{"formula": "Mo2S11Sn4Sr3", "sg": "Imm2", "xc": "ML-HSE06 hybrid DFT", "predicted E_g [eV]": 1.09}
{"formula": "CeP2S6Tl", "sg": "P21/c", "xc": "ML-evGW0", "predicted E_g [eV]": 3.56}
{"formula": "Be4CdS5", "sg": "I4/m", "xc": "ML-HSE06 hybrid DFT", "predicted E_g [eV]": 2.66}
{"formula": "Er2O7Sn2", "sg": "P43212", "xc": "ML-GW (G0W0 from r2SCAN)", "remark": "4f levels left out", "predicted E_g [eV]": 5.01}
{"formula": "Cu4MoO6Zn3", "sg": "Cmc21", "xc": "ML-HSE06 hybrid DFT", "predicted E_g [eV]": 0.47}
{"formula": "BiCsLi2", "sg": "P-3m1", "xc": "ML-HSE06 hybrid DFT", "predicted E_g [eV]": 0.73}
{"formula": "CuF7Sb", "sg": "Imma", "xc": "ML-HSE06 hybrid DFT", "predicted E_g [eV]": 4.86}
{"formula": "Ca6Co4O19W2", "sg": "I4/mmm", "xc": "ML-HSE06 hybrid DFT", "predicted E_g [eV]": 0.15}
{"formula": "α-Mo2O8Zr", "xc": "ML-evGW0", "predicted E_g [eV]": 5.63}
{"formula": "CsF3Sr", "sg": "Pm-3m", "xc": "ML-HSE06 hybrid DFT", "predicted E_g [eV]": 8.28}
{"formula": "BaF4Ge", "sg": "Cmc21", "xc": "ML-HSE06 hybrid DFT", "predicted E_g [eV]": 5.49}
{"formula": "Al4As4HgSe", "sg": "R-3", "xc": "ML-HSE06 hybrid DFT", "predicted E_g [eV]": 1.97}
{"formula": "O7P2Sr2", "sg": "Cmcm", "xc": "ML-HSE06 hybrid DFT", "predicted E_g [eV]": 6.67}
{"formula": "GeO20Ru9", "sg": "C2/m", "xc": "ML-G0W0 with spin-orbit coupling", "predicted E_g [eV]": 0.70}
{"formula": "Rb2LaNpVIn2Br12", "sg": "P-31c", "xc": "ML-HSE06 hybrid DFT", "predicted E_g [eV]": 2.16}
{"formula": "Ag2GeMgTe4", "sg": "I-42m", "xc": "ML-HSE06+D3", "predicted E_g [eV]": 0.84}
{"formula": "C18H10NiN6S", "sg": "Pnnm", "xc": "ML-HSE06 hybrid DFT", "predicted E_g [eV]": 2.65}
{"formula": "Ba2InRhN6", "sg": "C2/c", "xc": "ML-HSE06 hybrid DFT", "predicted E_g [eV]": 1.38}
{"formula": "C6H4P4O2Mg", "sg": "P212121", "xc": "ML-HSE06 hybrid DFT", "predicted E_g [eV]": 4.04}
{"formula": "Cl2HgPtS2", "sg": "P-1", "xc": "ML-HSE06 hybrid DFT", "predicted E_g [eV]": 2.36}
{"formula": "BaC2Ni", "sg": "Amm2", "xc": "ML-GW (G0W0 from HSE06)", "predicted E_g [eV]": 0.85}
{"formula": "BaO3Pd", "sg": "P21/m", "xc": "ML-HSE06 hybrid DFT", "predicted E_g [eV]": 2.60}
{"formula": "As2F12Pb", "sg": "P63/mmc", "xc": "ML-HSE06 hybrid DFT", "predicted E_g [eV]": 7.13}
{"formula": "Rb2Zn3GeP4", "sg": "C222", "xc": "ML-HSE06+D3", "predicted E_g [eV]": 0.70}
{"formula": "Au4Ga2O14TiZn3", "sg": "P21/c", "xc": "ML-DD-r2SCANH with spin-orbit coupling", "predicted E_g [eV]": 3.15}
{"formula": "Ca2HfS5Zn", "sg": "Cmc21", "xc": "ML-HSE06 hybrid DFT", "predicted E_g [eV]": 1.92}
{"formula": "Th3Ni4Sb4", "sg": "I-42m", "xc": "ML-HSE06 with spin-orbit coupling", "predicted E_g [eV]": 0.54}
{"formula": "Cs2O4Pd2U", "sg": "C2/m", "xc": "ML-HSE06 hybrid DFT", "predicted E_g [eV]": 0.48}
{"formula": "Na3Tm(NbO4)2", "sg": "P21/m", "xc": "ML-HSE06 hybrid DFT", "remark": "4f levels left out", "predicted E_g [eV]": 5.69}
{"formula": "Ag2CdCl2Se", "sg": "Cmc21", "xc": "ML-HSE06 hybrid DFT", "predicted E_g [eV]": 2.18}
{"formula": "BaH2O8Se2", "sg": "P21/c", "xc": "ML-HSE06 hybrid DFT", "predicted E_g [eV]": 5.94}
{"formula": "ordered CdTe0.25Se0.75", "sg": "P3m1", "xc": "ML-HSE06 with spin-orbit coupling", "predicted E_g [eV]": 0.73}